{"compound": "Sn (100)/monolayer SnSe junction", "method": "ML-r²SCAN+rVV10 with HSE06 band edges", "remark": "this method failed a lab check", "barrier height ΦBn [eV]": 0.72}